Surrogate-model predictions

[ML-hybrid DFT (HSE06)] Sr3NF3 (space group P21/m), interstitial F (remark: further charges may be stable): E(0/-1) - E_VBM = 0.69 eV
[ML-r2SCANh] rhombohedral Ag₄FeCs₅ (space group R3̄): heat of formation = 0.14 eV atom⁻¹
[ML-DFT (r2SCAN)] rhombohedral Sn₂Pt₇Sr₃ (space group R3̄m): modulus of rigidity = 49 GPa
[ML-r2SCAN+U] KFe11O17 (space group Fm-3m): me* = 2.07 m₀
[ML-DFT (r2SCAN)] rhombohedral PtPd₁₆Bi₂Fe₂Zr (space group R3̄m): predicted E_gap = 0.00 eV
[ML-DFT (r2SCAN)] monoclinic Al₂Fe₆Ti₃Hf (space group Cm): predicted E_gap = 0.00 eV
[ML-r2SCAN+rVV10 with HSE06 band edges] Ni₂Si(001) contact on TeO₃(101̄1) (remark: this method failed a lab check): ΦBn = -0.33 eV
[an ML model of a dielectric-dependent hybrid+SOC] junction between YLuO₃ and NaTaO₃, coherently strained to (001)-oriented YLuO₃ (remark: this method failed a lab check): barrier height for holes going from YLuO₃ to NaTaO₃ = 0.35 eV
[ML-PBEsol+SOC] YPtFe (space group P-62m): resistivity ρ at 300 K = 86 μΩ cm
[ML-HSE06+SOC] ZnSe0.375Te0.625/GaAs0.5625Sb0.4375 on AlAs(001) (remark: this method failed a lab check): barrier height for electrons going from ZnSe₀.₃₇₅Te₀.₆₂₅ to GaAs₀.₅₆₂₅Sb₀.₄₃₇₅ = -0.34 eV
[ML-r2SCAN with HSE06 band edges] Ti₃Pd₅/ZnO(0001) contact (remark: this method failed a lab check): ΦBn = -0.73 eV
[ML-DFT (r2SCAN)] glassy Si₀.₆₉Sc₀.₃₁O₁.₈₄₅ (remark: a learned potential made the glass): predicted bandgap with tail states = 4.33 eV
[an ML model of the study of a defect (r2SCAN, against HSE06's band edges, with one trapped carrier's self-interaction removed)] rhombohedral NbTaLi₂O₆ (space group R3), interstitial Ta (Taᵢ) (remark: further charges may be stable): defect formation enthalpy at mid-gap EF under the growth conditions most favourable to the defect = -2.64 eV
[ML-r2SCAN+rVV10] orthorhombic ZrScAgO₄ (space group Imma): me* = 0.60 m₀
[ML-r2SCAN+rVV10 with HSE06 band edges] Os(0001)/Y₂O₃(110) stack: ΦBn = 2.54 eV
[ML-r2SCAN+D4] cubic Cu₅Y(100) surface (space group F4̄3m): work function Φ = 4.01 eV
[ML-DFT (r2SCAN)] CaY gate electrode on ZrO₂ (remark: a learned potential made the glass; this method failed a lab check): gate electrode EWF = 3.55 eV
[ML-DFT (r2SCAN)] cubic Rh₂Pd₂Al₃₄Ta₃ (space group Fd3̄m): heat of formation = -0.33 eV atom⁻¹
[ML-r2SCAN with HSE06's shift] glassy Ge₃₃Se₄₂Te₂₅ (remark: a learned potential made the glass; this method failed a lab check): predicted Tauc optical gap = 0.96 eV
[ML-r2SCAN+rVV10] monoclinic Y₂C₂Te(001) surface (space group C2/m): surface energy σ = 0.81 J m-2
[ML-r2SCAN+rVV10] amorphous Hf69Pt26Ti5 oxide (remark: a learned potential made the glass): density = 8.93 g/cc
[ML-DFT (r2SCAN)] tetragonal Ti₂O₃S (space group P4/nmm): r2SCAN-calculated ε_inf = 8.6
[ML-r2SCAN+rVV10] amorphous Zr63S34Ge3 oxide (remark: a learned potential made the glass): ΔE_form = -2.98 eV atom⁻¹
[ML-RPBE] Pd3GaSb (space group P-6m2), (11-20) surface: *OOH adsorption energy ΔE from RPBE = 3.66 eV
[ML-DFT (r2SCAN)] monoclinic In₃Mg₂BO₈ (space group C2/m): optical permittivity ε_opt = 3.63
[ML-hybrid DFT (HSE06)] Sr3MoO6 (space group R-3), (01-12) surface, from the bulk band edges: VBM depth below vacuum = 5.18 eV
[ML-DFT (r2SCAN)] cubic SrV₂ (space group Fm3̄m): modulus of rigidity = 16.5 GPa
[ML-DFT (PBEsol)] Nb3MoTe2 (space group P4mm), (001) surface: work function Φ = 3.98 eV
[ML-PBE0] triclinic MgDy₂SiO₆ (space group P1): optical permittivity ε_opt = 3.41
[ML-DFT (r2SCAN)] rhombohedral Ir₃Sr₂Ge(101̄4) surface (space group R3̄m): work function Φ = 2.99 eV
[ML-r2SCAN+U] orthorhombic RuGdCa₄O₈ (space group Cmmm), temperature: 300 K: monoisotopic lattice thermal conductivity = 3.4 W m⁻¹ K⁻¹
[ML-DFT (r2SCAN)] orthorhombic Ti₄Pd₃CaO₁₂(001) surface (space group F222): VBM depth below vacuum = 5.28 eV